amorphous Hf0.73Ti0.27O0.58N0.947 by ML-r2SCAN with HSE06's shift (remark: a learned potential made the glass; this method failed a lab check) -> estimated Tauc gap 2.90 eV
amorphous Al47Si37B16 oxide by ML-r2SCAN with HSE06's shift (remark: a learned potential made the glass; this method failed a lab check) -> estimated Tauc gap 6.49 eV
amorphous Ta42Zn20Al19Zr19 oxynitride with 6% N by ML-r2SCAN with HSE06's shift (remark: a learned potential made the glass; this method failed a lab check) -> estimated Tauc gap 4.37 eV
amorphous (HfO2)0.558(Al2O3)0.212(BaO)0.23 by ML-r2SCAN with HSE06's shift (remark: a learned potential made the glass; this method failed a lab check) -> estimated Tauc gap 5.65 eV